Estimates, from a fitted model

Columns: ML-estimated high-frequency dielectric constant; ML-estimated formation enthalpy [eV/atom]; ML-estimated indentation hardness [gigapascals]
PbS2 | 10.9 -0.36 1.6
La0.47Nd0.53I3 | 5.2 -1.7 0.9
TiN2 | 12.5 -1.1 23
Mn7BO12 | 5.9 -2.1 10
Na4ErAsSe5 | 5.4 -1.2 1.5
CdB2O4 | 2.97 -2.4 9
La2Mg3CdAg2Se8 | 6.5 -1.3 2.0
Sb2Se2.3S0.7 | 14.8 -0.26 0.80
Cd3V2O8 | 4.29 -2.0 4.7
Dy3Nb2Fe3O14 | 5.00 -2.9 9
K3CeF6 | 1.87 -3.5 2.0
CaSi7P10 | 10.3 -0.36 7.1
Pb3MgTa2Se9 | 11.4 -0.77 1.6
RbO2H3 | 2.26 -1.3 1.1
CaCr2S4 | 7.3 -1.3 4.0
BeGa4Sb4Te [R3m, no. 160] | 12.5 -0.25 4.4
GaBr [P-6m2, no. 187] | 5.9 -0.73 0.53
Ca2Mg2Fe12O22 [R-3m, no. 166] | 5.2 -2.0 9
In2CuS4 | 7.8 -0.64 2.5
Cs3TmI3Cl3 | 2.91 -2.1 0.61
ScYbTeSe2 [R-3m, no. 166] | 8.9 -1.8 2.6
FeSc2Te4 | 12.3 -1.0 2.2
Tb4Sb6O19 | 3.96 -2.5 8
TmH3 [Pnma] | 7.0 -0.62 6.9